README: all listed values are machine-learned estimates of what the stated method would give and should not be cited as calculations or measurements. Some random noise has been added.

In the ML-predicted HSE06 description of As on Si's site next to interstitial Ag in zinc-blende SiGe (F-43m, an ordered alloy), the binding energy (positive if they attract) (between neutral defects) is -0.2 eV.
Note on N at a site normally held by Si at the junction of Ta2Si and SiGe(100) (remark: an idealized interface): minimum segregation energy (interface minus semiconductor interior, at the most favourable site) with ML-predicted r2SCAN is -2.91 eV.
Result for an overlayer of CuZn(110) on Co2Si-structured Ni2Si(210) with an amount of H equivalent to 0.50 ML at the buried interface (remark: this method has passed no lab check, and failed one on pairs that react), ML-predicted r2SCAN+rVV10 level, interfacial work of separation: 2.19 J/m^2.
Entry for the Nb_i defect at the Rh/Ge(100) interface (remark: an idealized interface): ML-predicted r2SCAN interface segregation energy (lowest-energy interface site minus semiconductor bulk site) = -3.11 eV.
Evaluating the E_bind (positive = bound) for neutral defects for the Bi_{C}–W_{Si} center in 3C-silicon carbide with ML-predicted HSE06 gives 1.70 eV.
Here the pair binding energy (energy of the isolated neutral defects minus that of the neutral pair) for an extra Cu atom on the monolayer paired with the Li adatom at nearest-neighbour distance in 1L-MoS2 is given by ML-predicted HSE06 as about 1.0 eV.
The predicted separation energy per unit area (after relaxation, impurity kept on the side that minimizes the energy) for Rh(001) deposited over 1.1e15 Si atoms per square centimetre on rhombohedral perovskite-structured LaAlO3(10-10) (remark: this method failed a lab check: a work of adhesion's change between two substrates), using ML-predicted r2SCAN+rVV10, is 1.8 J/m^2.
The pairing energy (neutral pair from neutral constituents, positive means attraction) that ML-predicted HSE06 assigns to Nb on Ge's site next to Ni on Ge's site in diamond-cubic Ge (Fd-3m) is 1.28 eV.
Going by ML-predicted r2SCAN, the bulk-to-interface transfer energy (dopant energy at the best interface site minus that in the semiconductor) for a substitutional As atom at the junction of ScSi and Ge(110) (remark: an idealized interface) should be -1.0 eV.
The binding energy (isolated defects minus complex) for neutral defects for Br on O's site next to Pd on Ti's site in rutile TiO2 (P42/mnm), according to ML-predicted HSE06, is about 3.8 eV.
For the interfacial dopant segregation energy for S occupying one Ge site placed at the NbNi3-on-Ge(111) interface (remark: an idealized interface), the ML-predicted r2SCAN value is about -2.4 eV.
For the interface segregation energy (referenced to the dopant inside the semiconductor, negative if the best interface site attracts it) for In occupying one Si site at the junction of WGe2 and Si(110) (remark: an idealized interface), the ML-predicted r2SCAN value is -1.5 eV.
With the ML-predicted HSE06 functional, the association energy (energy cost of separating the pair) for neutral defects for a nearest-neighbor Se_P–Cd_Ga pair in zinc-blende GaP (F-43m, No. 216) works out to 2.5 eV.
We consider the Ni(111)/Hf-terminated orthorhombic perovskite-structured SrHfO3(101) interface after the addition of O at a coverage of 1/3 ML (remark: this method failed a lab check: a work of adhesion's change between two substrates), for which the ML-predicted r2SCAN+rVV10 relaxed work of separation (cost per unit area of detaching the film, with the impurity on the more favourable face) is about 1.1 J/m^2.
For the relaxed work of separation (impurity left on the energetically preferred surface) of Ag(111)/CuAl2-structured Ni2B(112) with N impurities at 8.5e14 cm⁻² between film and substrate (remark: not checked against measurements), ML-predicted r2SCAN yields 0.9 J/m^2.
The ML-predicted HSE06 result for the defect-pair binding energy of the first-neighbour pair formed by a single F atom replacing Se and the Hf adatom in 1L-WSe2 (remark: all defects neutral) is 3.3 eV.
